Surrogate-model predictions

Task: estimate the ML-predicted HSE06 result for a single Na interstitial adjacent to substitutional P on the Si site in diamond cubic Si.
Answer: neutral binding energy 0.07 eV

Task: estimate the estimated HSE06 result for interstitial Ni beside a Be interstitial in hafnon, HfSiO4 (remark: shallow levels aren't counted).
Answer: CBM-referenced depth of ε(0/-2) 0.83 eV